Surrogate-model predictions for materials that may not exist (not first-principles results):

Task: estimate the ML-r2SCAN meta-GGA result for Ti dissolved in Ru at 750 K.
Answer: ΔG_seg (bulk → GB) -0.28 eV

Q: What does ML-r2SCAN meta-GGA give for Na dissolved in Ag at 850 K?
A: The ΔG_seg (bulk → GB) is -0.23 eV.

Q: What does ML-r2SCAN meta-GGA give for Tl in Ni at 450 K?
A: The ΔG_seg (bulk → GB) is -0.99 eV.

Q: What does ML-r2SCAN meta-GGA give for Au dissolved in Ni at 900 K?
A: The ΔG_seg (bulk → GB) is -0.59 eV.

Task: estimate the ML-r2SCAN meta-GGA result for S in Pd at 600 K.
Answer: ΔG_seg (bulk → GB) -1.08 eV

Q: What does ML-r2SCAN meta-GGA give for Be dissolved in Cu at 900 K?
A: The ΔG_seg (bulk → GB) is -0.39 eV.

Task: estimate the ML-r2SCAN meta-GGA result for Ti in Ru at 800 K.
Answer: ΔG_seg (bulk → GB) -0.28 eV

Q: What does ML-r2SCAN meta-GGA give for Ga in Ir at 650 K?
A: The ΔG_seg (bulk → GB) is -0.42 eV.

Q: What does ML-r2SCAN meta-GGA give for Cu dissolved in Au at 550 K?
A: The ΔG_seg (bulk → GB) is -0.15 eV.

Task: estimate the ML-r2SCAN meta-GGA result for Bi dissolved in Cu at 500 K.
Answer: ΔG_seg (bulk → GB) -1.04 eV

Q: What does ML-r2SCAN meta-GGA give for Sb dissolved in W at 500 K?
A: The ΔG_seg (bulk → GB) is -1.84 eV.

Q: What does ML-r2SCAN meta-GGA give for I dissolved in Ir at 600 K?
A: The ΔG_seg (bulk → GB) is -1.80 eV.

Q: What does ML-r2SCAN meta-GGA give for Rh dissolved in Co at 500 K?
A: The ΔG_seg (bulk → GB) is -0.24 eV.

Q: What does ML-r2SCAN meta-GGA give for Ir in Al at 900 K?
A: The ΔG_seg (bulk → GB) is -0.62 eV.

Q: What does ML-r2SCAN meta-GGA give for Sb dissolved in Au at 550 K?
A: The ΔG_seg (bulk → GB) is -0.36 eV.

Q: What does ML-r2SCAN meta-GGA give for Hg dissolved in Au at 550 K?
A: The ΔG_seg (bulk → GB) is -0.27 eV.

Q: What does ML-r2SCAN meta-GGA give for Hg dissolved in Al at 900 K?
A: The ΔG_seg (bulk → GB) is -0.42 eV.

Task: estimate the ML-r2SCAN meta-GGA result for Bi in Ni at 900 K.
Answer: ΔG_seg (bulk → GB) -1.13 eV

Q: What does ML-r2SCAN meta-GGA give for Hg dissolved in Al at 550 K?
A: The ΔG_seg (bulk → GB) is -0.44 eV.

Task: estimate the ML-r2SCAN meta-GGA result for Sb dissolved in Cu at 750 K.
Answer: ΔG_seg (bulk → GB) -0.71 eV

Task: estimate the ML-r2SCAN meta-GGA result for O dissolved in Cu at 500 K.
Answer: ΔG_seg (bulk → GB) -0.87 eV

Q: What does ML-r2SCAN meta-GGA give for Sc dissolved in Al at 500 K?
A: The ΔG_seg (bulk → GB) is -0.38 eV.

Task: estimate the ML-r2SCAN meta-GGA result for Tc dissolved in Al at 500 K.
Answer: ΔG_seg (bulk → GB) -0.28 eV

Task: estimate the ML-r2SCAN meta-GGA result for F dissolved in Al at 650 K.
Answer: ΔG_seg (bulk → GB) -0.74 eV